Formula, Symmetry, System, Functional, Remark, Result
GaGe₆AsSe₁₀S₂, No. 14, (100) surface plane, ML-r2SCAN meta-GGA, -, ionisation energy 5.88 eV
Hf₃WN₆, No. 54, Hf self-interstitial, ML-HSE06 hybrid DFT, further charges may be stable, acceptor ionization energy (0/-) 2.19 eV
"SiGe (Ge fraction 0.65625)/ZnCdS (Zn fraction 0.125) heterojunction, pseudomorphic on Ge(001)", -, -, ML-HSE06 + spin-orbit coupling, this method failed a lab check, valence band offset ΔEv (positive if lower in Zn₀.₁₂₅Cd₀.₈₇₅S) 1.71 eV
tetragonal InPS₄(100) grown on monoclinic Cu₂GeS₃(010), -, -, ML-r2SCAN+rVV10 with HSE06 band edges, -, valence band offset ΔEv (positive if lower in Cu₂GeS₃) -1.60 eV
PtGa₂, No. 64, (110) surface plane, ML-r2SCAN meta-GGA, -, WF 4.48 eV
C₆H₅BrN₂, No. 2, (011̄) surface plane, ML-r2SCAN+rVV10, -, ionisation energy 5.75 eV
CuNbO2, P63/mmc, (0001) surface, ML-r2SCAN+rVV10, -, E_surf 1.47 J m-2
LaPt2B2C, I4/mmm, (001) surface, ML-r2SCAN meta-GGA, -, WF 3.75 eV
(SiO₂)₀.₈₄₁(Al₂O₃)₀.₁₃₆(MgO)₀.₀₂₃ glass, -, -, an ML model of a learned potential, -, mass density 2.30 g cm⁻³
Sr₃TeSe₂, No. 164, -, ML-r2SCAN+rVV10, -, hole effective mass mp* 0.73 m0
Sc₂Sn₂C, No. 194, -, ML-r2SCAN meta-GGA, -, K0 87 GPa
"β-Al₁.₂₅In₀.₅Ga₀.₂₅O₃/β-Al₀.₂₅In₀.₅Ga₁.₂₅O₃ heterojunction, pseudomorphic on β-Al₀.₂₅In₀.₅Ga₁.₂₅O₃(010)", -, -, an ML model of a dielectric-dependent hybrid + spin-orbit coupling, this method failed a lab check, valence band offset ΔEv (positive if lower in β-Al₀.₂₅In₀.₅Ga₁.₂₅O₃) -0.27 eV